* LaInW$_2$O$_8$ (I$\bar{4}$): ML-r²SCANh static dielectric constant 22.6
* TiWGa (P3m1): ML-r2SCAN phonon-limited resistivity at 300 K 35.6 μΩ cm